Machine-learning estimates, not calculations

| formula | functional | remark | work of separation [J/m²] |
|---|---|---|---|
| Sn(100)/Y₂C₃(110) | surrogate r2SCAN+rVV10 | - | 1.84 |
| P63/mmc ZrNi3(10-10) on Pnma Cr3C(010) | surrogate r2SCAN+rVV10 | - | 5.53 |
| TaC(100)/InTaO₄(010) | surrogate r2SCAN+rVV10 | this method failed a lab check: work of separation | 1.4 |
| Ir(110)/c-BN(110) | surrogate r2SCAN+rVV10 | this method failed a lab check: work of separation | 2.1 |
| LiCl(100)/BiGaO₃(100) | surrogate r2SCAN+rVV10 | - | 0.59 |
| TiO₂(101) (rutile type)/Zr(0001) interface | surrogate r2SCAN+rVV10 | this method failed a lab check: a work of adhesion's change between two substrates | 2.91 |
| monoclinic Al₂O₃(100)/YNiBi(100) | surrogate r2SCAN+rVV10 | - | 0.69 |
| PrCd(111)/MgI₂(0001) | surrogate r2SCAN+rVV10 | this method failed a lab check: work of separation | 0.39 |